Estimated by a model fitted to DFT

Q: What does surrogate r²SCAN+rVV10 give for a Ti5Si3(0001)/Hf2N2S(0001) junction (remark: this method failed a lab check: work of separation)?
A: The interfacial work of separation is 2.29 J/m².

Q: What does surrogate r²SCAN+rVV10 give for a ThRh3(111)/CaSO4(010) junction (remark: this method failed a lab check: work of separation)?
A: The interfacial work of separation is 0.68 J/m².

Q: What does surrogate r²SCAN+rVV10 give for I4/mmm Ca4As2O(001) on R3m Ga3PO7(11-20)?
A: The interfacial work of separation is 2.57 J/m².

Q: What does surrogate r²SCAN+rVV10 give for a LaZn5(11-21)/Ca2Si(001) junction (remark: this method failed a lab check: work of separation)?
A: The interfacial work of separation is 1.68 J/m².